Rough figures, taken from calculations and perturbed at random

When Ge on Al's site next to a vacancy of O in α-Al2O3 is calculated with approximate HSE06 (remark: Ge_Al–v_O can rearrange into a lower defect), the association energy for Ge_Al(+1) + v_O(0) → Ge_Al–v_O(+1) is 2.07 eV.
When the F_O-F_i complex in crystalline InGaZnO4, with Ga and Zn ordered in rows is calculated with approximate HSE06 (remark: F_i can rearrange into a lower defect), the binding energy (positive if they attract) (between neutral defects) is 3.03 eV.
When the O_N-V_Al pair in wurtzite AlN is calculated with approximate HSE06 (remark: v_Al can rearrange into a lower defect), the binding energy (attraction positive) for O_N(+1) + v_Al(-2) → O_N–v_Al(-1) is 2.69 eV.
We ran approximate HSE06 on a H atom at an interstitial site beside Al at a Zn site in sphalerite ZnTe and found that its binding energy (positive if they attract) (Al_Zn(+1) + H_i(-1) → Al_Zn–H_i(0)) is 1.04 eV.
We ran approximate HSE06 on As on Si's site next to P on Si's site in low quartz (SiO2) (remark: the host may rearrange around As_Si–P_Si(0)) and found that its binding energy for all-neutral constituents is 3.96 eV.
We ran approximate HSE06 on Hf on Zr's site next to Y on Zr's site in monoclinic ZrO2 and found that its binding energy of the neutral pair is 0.15 eV.
When one C atom in an interstitial position paired with one In atom in place of a host Si atom at nearest-neighbour distance in diamond cubic Si (Fd-3m) is calculated with approximate HSE06, the binding energy at E_F = the conduction band's bottom is 1.22 eV.
We ran approximate HSE06 on C substituting for O and one Zr atom in place of a host Hf atom on neighbouring sites in o-HfO2 (Pca21) (remark: the host may rearrange around C_O–Zr_Hf(+4); C_O–Zr_Hf(+4) may not be converged; the host may rearrange around C_O(+4)) and found that its binding energy (attraction positive) for C_O(+4) + Zr_Hf(0) → C_O–Zr_Hf(+4) is 0 eV.
When the H interstitial immediately neighbouring one C atom in place of a host P atom in zinc-blende InP is calculated with approximate HSE06, the binding energy for all-neutral constituents is 2.56 eV.
When Sc on Ga's site next to Sc on Ga's site in wurtzite GaN is calculated with approximate HSE06, the complex binding energy with E_F at the valence band's top is -0.1 eV.
When a complex of substitutional Si on the Ge site and substitutional Hf on the Ge site at nearest-neighbour separation in alpha-quartz GeO2 (P3121) is calculated with approximate HSE06, the binding energy (attraction positive) for Hf_Ge(0) + Si_Ge(0) → Hf_Ge–Si_Ge(0) is 0.19 eV.
When the O vacancy and one Hf atom in place of a host Ga atom side by side in β-Ga2O3 (C2/m) is calculated with approximate HSE06, the energy released by the reaction Hf_Ga(+1) + v_O(0) → Hf_Ga–v_O(+1) is -0.54 eV.
When a complex of a N_S substitution and Nb in place of one Mo atom in 2H-MoS2 is calculated with approximate HSE06, the binding energy of the -1 complex is 0.09 eV.
We ran approximate HSE06 on substitutional Ga on the As site immediately neighbouring Mg occupying one Ga site in zinc-blende GaAs and found that its binding energy (positive if they attract) (Ga_As(0) + Mg_Ga(-1) → Ga_As–Mg_Ga(-1)) is 0.47 eV.
When a P_Si substitution beside fluorine substituting for oxygen in zircon, ZrSiO4 is calculated with approximate HSE06, the binding energy of the complex formed via F_O(+1) + P_Si(+1) → F_O–P_Si(+2) is -1.32 eV.
When a single N atom replacing O adjacent to N substituting for O in B1 MgO is calculated with approximate HSE06, the binding energy of the pair in charge state -1 is 0.46 eV.
We ran approximate HSE06 on P on Ge's site next to interstitial O in SiGe, ordered as zinc blende (the real alloy is random) and found that its binding energy for all-neutral constituents is 0.83 eV.
We ran approximate HSE06 on a complex of the Si-on-Sb substitution and substitutional Si on the Sb site at nearest-neighbour separation in GaSb-I and found that its binding energy evaluated at the valence band's top is -0.35 eV.
We ran approximate HSE06 on substitutional Cl on the S site and N occupying one S site on neighbouring sites in tungstenite (WS2) (P63/mmc) and found that its binding energy (positive if they attract) (between neutral defects) is 1.89 eV.
We ran approximate HSE06 on the Mg_B-Si_B pair in h-BN (remark: the host may rearrange around Mg_B–Si_B(-2)) and found that its complex binding energy, Mg_B(-1) + Si_B(-1) → Mg_B–Si_B(-2) is 0.27 eV.
When Y on the Zr site beside F in place of one O atom in HfZrO4 (Pc) (an ordered alloy) is calculated with approximate HSE06, the binding energy (positive if they attract) (F_O(-1) + Y_Zr(-1) → F_O–Y_Zr(-2)) is 0.28 eV.
We ran approximate HSE06 on substitutional fluorine on the carbon sublattice beside carbon replacing a silicon atom in 4H-SiC (P63mc) and found that its binding energy (positive if they attract) (C_Si(0) + F_C(+3) → C_Si–F_C(+3)) is 1.88 eV.
We ran approximate HSE06 on the Ca_Y-H_i pair in cubic Y2O3 (Ia-3) and found that its reaction energy gain for Ca_Y(-1) + H_i(+1) → Ca_Y–H_i(0) is 0.31 eV.
When Ca on La's site next to Mg on Al's site in rhombohedral LaAlO3 is calculated with approximate HSE06, the binding energy (attraction positive) for Ca_La(-1) + Mg_Al(-1) → Ca_La–Mg_Al(-2) is 0.23 eV.